| crystal | symmetry | method | static relative permittivity |
|---|---|---|---|
| RbKO | I4/mmm | ML-DFT-r2SCAN | 10.7 |